# Values estimated by a neural network for known or invented materials (not calculations)

We ran ML-DFT-r2SCAN on Cr₂Ge₂ScY [P4mm] and found that its unscreened plasma frequency is 2.05 eV.
We ran ML-DFT-r2SCAN on Nb₄S₄V [C2/m] and found that its unscreened plasma frequency is 2.26 eV.
We ran ML-DFT-r2SCAN on CaRhSi₂ [Cmcm] and found that its unscreened plasma frequency is 4.87 eV.
When CaInMg₈SiY [Fddd] is calculated with ML-DFT-r2SCAN, the unscreened plasma frequency is 3.58 eV.
When CoCuSn [P6₃/mmc] is calculated with ML-DFT-r2SCAN, the unscreened plasma frequency is 3.35 eV.
When La3TiGe4 [P4/mmm] is calculated with ML-DFT-r2SCAN, the unscreened plasma frequency is 2.46 eV.
When Al₂In [P4/nmm] is calculated with ML-DFT-r2SCAN, the unscreened plasma frequency is 9.88 eV.
When PdRh5S12 [P63mc] is calculated with ML-r2SCAN+rVV10, the unscreened plasma frequency is 1.57 eV.
We ran ML-DFT-r2SCAN on Y2Au3Al9 [C2/c] and found that its unscreened plasma frequency is 3.01 eV.
We ran ML-DFT-r2SCAN on C₅Mn₂V₄ [R3̄m] and found that its unscreened plasma frequency is 2.65 eV.
When CaRhYZn [P4mm] is calculated with ML-DFT-r2SCAN, the unscreened plasma frequency is 4.44 eV.
We ran ML-DFT-r2SCAN on Al₃Pd₂V [P4₃32] and found that its unscreened plasma frequency is 2.23 eV.